Estimates, from a fitted model

ML-estimated modulus of compression [GPa]:
Cu0.9Co1.1MoO4 100
Bi2Se4O11 33
Co4SmNd2SbP12 130
Ru4Cu3MnO12 220
Pd2In7La 72
Ag3As 90
cubic TmP12Os4 (space group Im-3) 200
Ba2O3 72
SnSr4O6 100
hexagonal In4GeC4 (space group P6_3mc) 100
Mn3Cu0.44Ge0.56N0.86 130
YSBr 25
Ba6Bi2PbSeS9 42
BiLa3O6 100
Zn0.6138Co0.3162O 170
Ni17O18 190